These notes report only estimates from a machine-learned model of what the named methods would give, not calculations or measurements. Some random noise has been added.

The pairwise binding energy for the nearest-neighbour pair of Pt on the Si sublattice and Cu at an interstitial site in SiGe (remark: all defects neutral), according to surrogate HSE06, is 1.6 eV.
Within surrogate HSE06, the binding energy (cost of moving the two defects far apart, all species neutral) for germanium containing vanadium at an interstitial site and an extra vanadium atom between lattice sites as nearest neighbours comes to about 2.13 eV.
The table lists the surrogate HSE06 incremental binding energy (separate cluster and interstitial minus the combined complex, all neutral) for one Mo atom in an interstitial position held at a monovacancy with one In substituted in its first shell in silicon as 2.1 eV.
If surrogate HSE06 is used for substitutional Hf as a nearest neighbour of Cu at an interstitial site in germanium, the resulting association energy (energy released on pairing, with all species neutral) is 0.99 eV.
For a system consisting of a single Nb interstitial and Cr on the Si sublattice in adjacent positions in the silicon lattice, the surrogate HSE06 neutral-pair binding energy is 2.71 eV.
In the surrogate HSE06 description of the Mo_i defect next to substitutional Br on the Si site in Si (Fd-3m) (remark: all defects neutral), the pair binding energy is 1.7 eV.
If surrogate HSE06 is used for a single Fe atom replacing Ge with one Be atom in place of a host Ge atom as its nearest neighbour in SiGe, ordered as zinc blende (the real alloy is random), the resulting binding energy (neutral pair relative to its separate neutral parts, positive if bound) is about 0.49 eV.
What does surrogate HSE06 give for the binding energy (drop in energy from two distant neutral defects to one neutral pair) of the nearest-neighbour configuration of the Zr_i defect and a single F atom replacing Si in Si (Fd-3m)? 2.8 eV.
Applied to Nb at an interstitial site bound to the Mg4V complex in Ge (Fd-3m) (remark: all defects neutral), surrogate HSE06 gives the interstitial-to-cluster binding energy as 2.3 eV.
